Estimates for ideal, clean interfaces

formula, functional, remark, work of separation [J/m²]
orthorhombic TiSi(210)/cubic AgBr(111) stack, ML-r²SCAN+rVV10, this method failed a lab check: work of separation, 1
Fm-3m Fe3Si(110) on Fm-3m SrS(100), ML-r²SCAN+rVV10, this method failed a lab check: work of separation, 0.94
Pnma Fe3C(010) on Pm-3m TmAu(110), ML-r²SCAN+rVV10, -, 3.08
hexagonal AuSn(0001)/cubic CoSi(100) stack, ML-r²SCAN+rVV10, -, 2.35
orthorhombic YGe₃(010)/cubic ScAuSn(100) stack, ML-r²SCAN+rVV10, this method failed a lab check: work of separation, 1.89
trigonal Ni₂In₃(0001)/cubic Na₂O(111) stack, ML-r²SCAN+rVV10, this method failed a lab check: work of separation, 0.54
I4/mcm TlSe(211) on C2/m Ga2O3(100), ML-r²SCAN+rVV10, -, 0.39
Sr-terminated SrVO₃(001) with an Ag(111) overlayer, ML-r²SCAN+rVV10, "this method has passed no lab check, and failed one on pairs that react", 0.88
I4/mmm Pa(101) on P63/mmc Zr(0001), ML-r²SCAN+rVV10, -, 3.43
hexagonal BN(0001)/cubic Na₂S(111) stack, ML-r²SCAN+rVV10, -, 0.26
orthorhombic MoP₂(010)/hexagonal BaAgSb(10-12) stack, ML-r²SCAN+rVV10, this method failed a lab check: work of separation, 1.18
rock salt-type TaN(001) with a Co(0001) overlayer, ML-r²SCAN+rVV10, "this method has passed no lab check, and failed one on pairs that react", 3.92
cubic NdMg₂(110)/hexagonal Hf₂S(0001) stack, ML-r²SCAN+rVV10, -, 2.59
hexagonal Zr(0001)/rhombohedral GaF₃(0001) stack, ML-r²SCAN+rVV10, this method failed a lab check: work of separation, 3.03
cubic Cr₃Si(110)/orthorhombic RuB₂(100) stack, ML-r²SCAN+rVV10, -, 5.26
cubic ScRh₃(111)/trigonal BaMg₂Bi₂(0001) stack, ML-r²SCAN+rVV10, this method failed a lab check: work of separation, 2.07